Estimates, from a fitted model

# ML-estimated static relative permittivity; ML-estimated volume per atom V₀ [Å³ per atom]; ML-estimated Debye temperature θ_D [K]; ML-estimated highest phonon frequency [cm⁻¹]; ML-estimated high-frequency dielectric constant
ZrI4 = 6.9 41 113 234 5.1
C5.64O0.36Cl6 = 3.6 19.0 191 1524 3.20
Rb0.6Li0.4I (Fm-3m, no. 225) = 7.0 40 127 182 2.97
Ba3BiAsS3 = 17 31 194 341 7.4
KFeBP3O11 = 7.4 12.6 487 1385 2.79
BaTiAl2Ge3Se12 = 15 27 207 422 6.9
LiPtF5 = 5.1 12.1 265 646 2.60
Ba2LaTaO6 (R-3, no. 148) = 40 16.1 320 776 4.35
Ca2CdWO6 (P21/c) = 22 12.7 417 812 4.23
Ba4CaP4O15 = 10 15.0 383 1128 2.81
TbBiO3 = 29 15.3 288 610 5.1
CuNiO2 = 11 9.9 439 596 6.1
Ti1.6Ge0.4O4 = 43 10.7 676 846 5.6
MnNiS3 = 14 16.3 360 398 10.8
LiFeHf4O10 = 21 11.5 428 794 4.34
Ba1.8Sr0.2NbAlLa0.036O6.05 = 24 12.8 510 798 4.39